- Zn0.1875Mg0.8125S/Hg0.6875Zn0.3125S on Ge(110): ML-HSE06 + spin-orbit coupling (remark: this method failed a lab check) valence band lineup (Zn0.1875Mg0.8125S measured from Hg0.6875Zn0.3125S) -1.26 eV
- Al0.625Ga0.375As0.1875P0.8125–In0.25Al0.75As0.3125P0.6875 heterointerface, (001) orientation, at the in-plane lattice constant of InP: ML-HSE06 + spin-orbit coupling (remark: this method failed a lab check) valence band lineup (Al0.625Ga0.375As0.1875P0.8125 measured from In0.25Al0.75As0.3125P0.6875) 0.14 eV
- Mg0.25Zn0.75O–Al0.75Ga0.25N heterointerface, (0001) orientation, at the in-plane lattice constant of AlN: ML-HSE06 + spin-orbit coupling (remark: this method failed a lab check) valence band lineup (Mg0.25Zn0.75O measured from Al0.75Ga0.25N) 0.54 eV
- In0.25Ga0.75N–In0.0625Al0.9375N heterointerface, (10−10) orientation, at the in-plane lattice constant of AlN: ML-HSE06 + spin-orbit coupling (remark: this method failed a lab check) valence band lineup (In0.25Ga0.75N measured from In0.0625Al0.9375N) 1.04 eV
- In0.5Al0.5P/AlAs0.25P0.75 on GaAs(001): ML-HSE06 + spin-orbit coupling (remark: this method failed a lab check) valence band lineup (In0.5Al0.5P measured from AlAs0.25P0.75) 0.02 eV
- In0.5625Al0.4375P–In0.3125Ga0.6875P heterointerface, (001) orientation, at the in-plane lattice constant of In0.125Ga0.875As: ML-HSE06 + spin-orbit coupling (remark: this method failed a lab check) valence band lineup (In0.5625Al0.4375P measured from In0.3125Ga0.6875P) -0.35 eV
- In0.5Ga0.5As–In0.125Al0.875As heterointerface, (001) orientation, at the in-plane lattice constant of InP: ML-HSE06 + spin-orbit coupling (remark: this method failed a lab check) valence band lineup (In0.5Ga0.5As measured from In0.125Al0.875As) 0.35 eV
- In0.375Ga0.625Sb–AlAs heterointerface, (001) orientation, at the in-plane lattice constant of In0.25Ga0.75As: ML-HSE06 + spin-orbit coupling (remark: this method failed a lab check) valence band lineup (In0.375Ga0.625Sb measured from AlAs) 1.69 eV
- GaAs/Al0.375Ga0.625As0.6875Sb0.3125 on InP(001): ML-HSE06 + spin-orbit coupling (remark: this method failed a lab check) valence band lineup (GaAs measured from Al0.375Ga0.625As0.6875Sb0.3125) 0.02 eV
- Cd0.1875Mg0.8125S–Zn0.625Mg0.375Se heterointerface, (001) orientation, at the in-plane lattice constant of GaAs0.375Sb0.625: ML-HSE06 + spin-orbit coupling (remark: this method failed a lab check) valence band lineup (Cd0.1875Mg0.8125S measured from Zn0.625Mg0.375Se) -0.94 eV
- In0.5625Al0.4375As0.5P0.5–In0.4375Ga0.5625As heterointerface, (001) orientation, at the in-plane lattice constant of GaSb: ML-HSE06 + spin-orbit coupling (remark: this method failed a lab check) valence band lineup (In0.5625Al0.4375As0.5P0.5 measured from In0.4375Ga0.5625As) -0.36 eV
- Al0.1875Ga0.8125As0.625P0.375–Al0.875Ga0.125As0.6875Sb0.3125 heterointerface, (001) orientation, at the in-plane lattice constant of GaAs: ML-HSE06 + spin-orbit coupling (remark: this method failed a lab check) valence band lineup (Al0.1875Ga0.8125As0.625P0.375 measured from Al0.875Ga0.125As0.6875Sb0.3125) -0.31 eV
- In0.625Al0.375As0.375Sb0.625–HgS0.125Se0.875 heterointerface, (001) orientation, at the in-plane lattice constant of InP: ML-HSE06 + spin-orbit coupling (remark: this method failed a lab check) valence band lineup (In0.625Al0.375As0.375Sb0.625 measured from HgS0.125Se0.875) 0.61 eV
- InAs0.9375Sb0.0625–In0.8125Ga0.1875As0.5P0.5 heterointerface, (001) orientation, at the in-plane lattice constant of InP: ML-HSE06 + spin-orbit coupling (remark: this method failed a lab check) valence band lineup (InAs0.9375Sb0.0625 measured from In0.8125Ga0.1875As0.5P0.5) 0.43 eV
- Ge–Si0.375Ge0.625 heterointerface, (001) orientation, at the in-plane lattice constant of Ge0.875Sn0.125: ML-HSE06 + spin-orbit coupling (remark: this method failed a lab check) valence band lineup (Ge measured from Si0.375Ge0.625) 0.18 eV
- In0.0625Al0.4375Ga0.5N/In0.1875Al0.6875Ga0.125N on GaN(0001): ML-HSE06 + spin-orbit coupling (remark: this method failed a lab check) valence band lineup (In0.0625Al0.4375Ga0.5N measured from In0.1875Al0.6875Ga0.125N) 0.02 eV